- Sn2Sc2La4CS3 (P6_3/mmc, #194): ML-r2SCAN average sound velocity 3.13 km/s
- InAgBa2 (Fm-3m, #225): ML-r2SCAN average sound velocity 1.61 km/s
- C8H8Ag2N4O5Mn (P-1, #2): ML-r2SCAN+rVV10 average sound velocity 2.15 km/s
- Au4Pd10Y7La (C2/c, #15): ML-r2SCAN average sound velocity 2.05 km/s
- Ir2ZrScSr (I-4m2, #119): ML-r2SCAN average sound velocity 2.19 km/s
- Zn11AuZr (C2/m, #12): ML-r2SCAN average sound velocity 2.94 km/s
- V4Ag2CaO12 (P4/nbm, #125): ML-r2SCAN average sound velocity 2.81 km/s
- Al2LiNaCs4F12 (R-3m, #166): ML-r2SCAN average sound velocity 2.27 km/s